Estimated by a model fitted to DFT

ML-HSE06 run on alpha-Al2O3, Be-on-Al substitution and P on the Al sublattice side by side (remark: shallow levels aren't counted) finished: ε(+3/+2) referenced to the valence band edge = 0.17 eV
estimated HSE06 run on bulk 2H-MoS2, W on the Mo site beside B substituting for Mo finished: binding energy of the -1 complex = -0.1 eV
ML-estimated HSE06 run on silicon, Ag on Si's site next to interstitial Na finished: charge-conserving binding energy for Ag_Si(-1) + Na_i(+1) → Ag_Si–Na_i(0) = 0.79 eV
estimated HSE06 run on zircon-type HfSiO4, K substituting for Si paired with a N_O substitution finished: energy gain upon K_Si(+1) + N_O(+1) → K_Si–N_O(+2) = 4.42 eV
ML-estimated HSE06 run on BN [F-43m], one K atom in an interstitial position adjacent to a vacancy left by a missing B atom finished: binding energy of the complex formed via v_B(-2) + K_i(+1) → v_B–K_i(-1) = 4.1 eV
ML-predicted HSE06 run on β-Si3N4 [P63/m], Ge on the Si site next to interstitial Si finished: binding energy, neutral complex from neutral partners = 1.61 eV
ML-HSE06 run on zinc-blende GaP, Ba-on-Ga substitution immediately neighbouring Ca at a site normally held by Ga (remark: shallow levels aren't counted) finished: location of ε(0/-1) above the valence band edge = 0.59 eV
surrogate HSE06 run on cubic diamond (C), nearest-neighbor pair of a fluorine interstitial and nitrogen on the carbon site finished: equilibrium binding energy at the conduction band's bottom = 0.45 eV
surrogate HSE06 run on rhombohedral LaAlO3 [R-3c], 1NN complex of Al substituting for La with an interstitial Cl atom (remark: shallow levels aren't counted) finished: +2/+1 ionization level above the VBM = 0.73 eV
ML-HSE06 run on hexagonal GaN, complex of Ga at a N site and a vacancy on the N site finished: energy lowering upon pairing, Ga_N(0) + v_N(+1) → Ga_N–v_N(+1) = 0.93 eV
ML-estimated HSE06 run on In0.5Ga0.5As, with In and Ga in alternate (001) planes (the real alloy is mostly random), C_Ga substitutional defect adjacent to the F_i defect finished: binding energy evaluated at the valence band's top = 0.37 eV
ML-estimated HSE06 run on monoclinic HfO2, Re_Hf-V_Hf pair (remark: shallow levels aren't counted) finished: ε(-1/-2) − E_V = 2.98 eV
estimated HSE06 run on rutile (TiO2), Fe at an interstitial site with Nb occupying one Ti site as its nearest neighbour finished: binding energy when E_F lies at the host's own trapped hole's level = -0.07 eV
ML-predicted HSE06 run on InGaZnO4 [P2/m], nearest-neighbour configuration of W on the In sublattice and the W_In substitutional defect, an ordered alloy (remark: shallow levels aren't counted) finished: transition level below conduction band (+3/+2) = 0.56 eV
estimated r2SCAN run on ZnSe [F-43m], Fe in interstitial configuration [+3], zinc-blende finished: migration barrier = 0.77 eV
estimated HSE06 hybrid DFT run on zinc-blende SiC, H interstitial defect next to a vanadium-for-Si substitution (remark: shallow levels aren't counted) finished: double donor level (2+/1+) above Ev = 0.6 eV
ML-HSE06 run on wurtzite AlN, nearest-neighbor pair of a Ni_i interstitial and a Sn_Al substitution finished: binding energy (positive if they attract) (Sn_Al(+1) + Ni_i(+2) → Sn_Al–Ni_i(+3)) = -1.4 eV
estimated HSE06 run on wurtzite ZnO, 1NN complex of the Sc-on-Zn substitution with Ca occupying one Zn site finished: binding energy associated with Ca_Zn(0) + Sc_Zn(+1) → Ca_Zn–Sc_Zn(+1) = 0.06 eV
ML-estimated HSE06 run on zinc-blende BAs, Be on B's site next to interstitial Li finished: binding energy (positive if they attract) (Fermi level at mid-gap) = 0.71 eV
ML-HSE06 run on zinc-blende GaAs, substitutional Nb on the Ga sublattice beside substitutional Al on the Ga sublattice (remark: shallow levels aren't counted) finished: position of the +1/0 level above the VBM = 0.7 eV
estimated HSE06 run on α-quartz silicon(IV) oxide, complex formed by a vanadium interstitial defect and interstitial Si finished: pair binding energy (Fermi energy at the conduction band edge, energy cost of separating the pair) = 1.13 eV
ML-HSE06 run on monoclinic ZrO2, aluminum substituting for zirconium paired with barium at a zirconium site finished: defect-pair binding energy for Al_Zr(-1) + Ba_Zr(-2) → Al_Zr–Ba_Zr(-3) = 0.57 eV
ML-predicted HSE06 run on rutile GeO2 [P42/mnm], one Sc atom in place of a host Ge atom as a nearest neighbour of Nb substituting for Ge finished: energy released by the reaction Nb_Ge(+1) + Sc_Ge(0) → Nb_Ge–Sc_Ge(+1) = 0.39 eV
ML-HSE06 run on hexagonal La2O3, Si replacing a La atom next to W at a La site (remark: shallow levels aren't counted) finished: +2/+1 level below the conduction band minimum = 1.09 eV